tetragonal Sr3Li2Ca3TlSn3 [I-42m] by ML-DFT (r2SCAN) => A^U 0.30
LaZn7Al5 [Imm2] by ML-DFT (r2SCAN) => A^U 0.157